Estimated by a model fitted to DFT

| Compound | Method | Remark | Work of separation [J/m²] |
|---|---|---|---|
| TiN(001) on K-ended KMgF3(001) (cubic perovskite structure) | ML-estimated r²SCAN+rVV10 | this method failed a lab check: a work of adhesion's change between two substrates | 0.35 |
| Au(111) bonded to VN(001) | ML-estimated r²SCAN+rVV10 | this method has passed no lab check, and failed one on pairs that react | 1.51 |
| film of orthorhombic Cu2SnTe3(101) on tetragonal TeO2(110) | ML-estimated r²SCAN+rVV10 | this method failed a lab check: work of separation | 0.56 |
| film of orthorhombic MgGeN2(010) on orthorhombic Ag2O3(010) | ML-estimated r²SCAN+rVV10 | - | 2.67 |
| P213 RuSi(110) on Pnma Ca3AsN(100) | ML-estimated r²SCAN+rVV10 | - | 2.23 |
| Immm K2PtS2(011) on F-43m CdSe(100) | ML-estimated r²SCAN+rVV10 | - | 0.69 |
| Fd-3m HfW2(111) on P-31c Ti6O(10-10) | ML-estimated r²SCAN+rVV10 | - | 5.32 |
| film of orthorhombic FeAl6(001) on cubic YMg(110) | ML-estimated r²SCAN+rVV10 | - | 2.37 |
| film of α-Ga(111) on tetragonal NbAs(101) | ML-estimated r²SCAN+rVV10 | - | 2.25 |
| film of cubic MgAu(100) on cubic Ta3Al2C(100) | ML-estimated r²SCAN+rVV10 | - | 3.21 |
| P-3m1 CaZn2P2(0001) on P42/mmc PtS(100) | ML-estimated r²SCAN+rVV10 | - | 1.45 |
| P21/c MoO2(010) on P-3m1 MgI2(0001) | ML-estimated r²SCAN+rVV10 | this method failed a lab check: work of separation | 0.23 |